Estimates for ideal, clean interfaces

Crystal, Theory, Remark, Work of separation [J m⁻²]
hexagonal MgB₂(101̄0) on a tetragonal TeO₂(100) substrate, ML-estimated r²SCAN+rVV10, this method failed a lab check: work of separation, 1.88
tetragonal Zr₂Si(001) on a cubic PbTe(100) substrate, ML-estimated r²SCAN+rVV10, this method failed a lab check: work of separation, 2.3